Surrogate-model predictions

Within ML-estimated r2SCAN+rVV10, the LaSe(100)/NaYS2(10-14) interface (remark: this method failed a lab check: work of separation) is found to have a work of separation of 0.6 J m⁻².
Within ML-estimated r2SCAN+rVV10, the MgPd(110)/PbSe(100) interface (remark: this method failed a lab check: work of separation) is found to have a work of separation of 1.13 J m⁻².
monoclinic tungsten trioxide-structured WO3(−101) with a CuPd(110) overlayer was studied in ML-estimated r2SCAN+rVV10 (remark: this method failed a lab check: a work of adhesion's change between two substrates), where its work of separation equals 0.7 J m⁻².
Within ML-estimated r2SCAN+rVV10, the ZrSi(001)/CaTi2O4(001) interface is found to have a work of separation of 1.66 J m⁻².
Within ML-estimated r2SCAN+rVV10, I4/m Hf5Te4(110) on P-3m1 Ni2In3(0001) is found to have a work of separation of 1.11 J m⁻².
Within ML-estimated r2SCAN+rVV10, F-43m NiMnSb(100) on Fm-3m Pt(100) is found to have a work of separation of 4.34 J m⁻².
C2/m CuAl(10-1) on I4/mmm Gd2BiO2(001) was studied in ML-estimated r2SCAN+rVV10, where its work of separation equals 2.21 J m⁻².
Within ML-estimated r2SCAN+rVV10, the AgTaF6(001)/MgCN2(01-12) interface is found to have a work of separation of 0.66 J m⁻².